K4CrI6 [No. 128] was studied in ML-r2SCAN+U+rVV10, where its gap to the next-higher conduction band in the same spin channel equals 0.0 eV.

Within ML-r2SCAN+U+rVV10, Fr2MnBr5 [No. 123] is found to have a gap to the next-higher conduction band in the same spin channel of 3.4 eV.

SrCuCrSe3 [P21/m] was studied in ML-r²SCAN, where its gap to the next-higher conduction band in the same spin channel equals 0.1 eV.

Within ML-r²SCAN, FrRu(SO4)2 [No. 12] is found to have a gap to the next-higher conduction band in the same spin channel of 1.2 eV.

Within ML-r²SCAN, CsEuO2 [No. 194] is found to have a gap to the next-higher conduction band in the same spin channel of 0.0 eV.

ZnCr2F6 [No. 58] was studied in ML-r2SCAN+U, where its gap to the next-higher conduction band in the same spin channel equals 0.1 eV.

Within ML-r2SCAN+rVV10, C18H12CrI3O2 [No. 2] is found to have a gap to the next-higher conduction band in the same spin channel of 0.1 eV.

Within ML-r²SCAN, Mn3Si2Se6 [No. 163] is found to have a gap to the next-higher conduction band in the same spin channel of 0.1 eV.

BaLaFeRuO6 [No. 82] was studied in ML-r2SCAN+U, where its gap to the next-higher conduction band in the same spin channel equals 0.1 eV.

Ce2SiI2 [No. 166] was studied in ML-r2SCAN+rVV10, where its gap to the next-higher conduction band in the same spin channel equals 0.2 eV.

Sr2GaRuO6 [No. 12] was studied in ML-r2SCAN+U, where its gap to the next-higher conduction band in the same spin channel equals 0.2 eV.

Mn2ScOsO6 [No. 9] was studied in ML-r²SCAN, where its gap to the next-higher conduction band in the same spin channel equals 0.1 eV.

Within ML-r2SCAN+U, Fr4Co3F10 [No. 2] is found to have a gap to the next-higher conduction band in the same spin channel of 0.0 eV.

Within ML-r2SCAN+rVV10, OsSnS4 [No. 51] is found to have a gap to the next-higher conduction band in the same spin channel of 0.1 eV.

Within ML-r2SCAN+rVV10, V2Se9 [No. 15] is found to have a gap to the next-higher conduction band in the same spin channel of 0.0 eV.

Ag2Cd2IrO6 [C2/m] was studied in ML-r²SCAN, where its gap to the next-higher conduction band in the same spin channel equals 0.1 eV.

Within ML-r2SCAN+rVV10, Na3AcNdPuS6 [No. 44] is found to have a gap to the next-higher conduction band in the same spin channel of 0.0 eV.

Within ML-r2SCAN+U, Cs3KFeCrO8 [No. 156] is found to have a gap to the next-higher conduction band in the same spin channel of 0.0 eV.

CaLaYOsO6 [No. 1] was studied in ML-r²SCAN, where its gap to the next-higher conduction band in the same spin channel equals 0.0 eV.

Within ML-r2SCAN+U, TmCr4FeSb6O24 [No. 15] is found to have a gap to the next-higher conduction band in the same spin channel of 0.0 eV.

Within ML-r2SCAN+U, Ce3Cr4H8Os9O40 [No. 190] is found to have a gap to the next-higher conduction band in the same spin channel of 0.0 eV.

Within ML-r2SCAN+U, Co2PaUO8 [I-4m2] is found to have a gap to the next-higher conduction band in the same spin channel of 0.1 eV.

Y3FeAlO7 [No. 173] was studied in ML-r²SCAN, where its gap to the next-higher conduction band in the same spin channel equals 0.2 eV.

Within ML-r²SCAN, Na3YNp2O6 [No. 12] is found to have a gap to the next-higher conduction band in the same spin channel of 0.4 eV.